| formula | method | remark | result |
|---|---|---|---|
| Zr-O-N glass (N/(N+O) = 0.32) | ML-r²SCAN+rVV10 | a learned potential made the glass | material density 5.58 g/cc |
| Fm-3m Al(110) on P63/mmc LiO(11-20) | ML-r²SCAN+rVV10 with HSE06 band edges | this method failed a lab check | electron injection barrier 1.18 eV |